# Output of a DFT surrogate for possibly hypothetical materials

a-B-Si-Hf-O (cation ratio B:Si:Hf = 62:25:13)
functional: ML-r²SCAN+rVV10
remark: a learned potential made the glass
formation energy: -2.80 eV/atom

GaP [F-43m, no. 216], oxygen-for-phosphorus substitution, in the growth that favours it most
functional: ML-r²SCAN with HSE06 band edges
remark: further charges may be stable
formation energy with the Fermi level at midgap: 2.36 eV